C12H16Cl2Al2Na2O7S2 (space group C2) by ML-r2SCAN+rVV10 shifted to the HSE06 gap -> birefringence at 589 nm 0.11
BaZn(CO<sub>3</sub>)<sub>2</sub> (space group R-3) by ML-r2SCAN shifted to the HSE06 gap -> birefringence at 589 nm 0.18